ML-r²SCAN+rVV10 gives a (210) slab of TiCo (space group Fd3̄m) a surface energy of 2.8 J/m^2.
ML-r²SCAN+rVV10 predicts that EuAgIn₃ (space group Pmn2₁) has a predicted bandgap energy of 0.0 eV.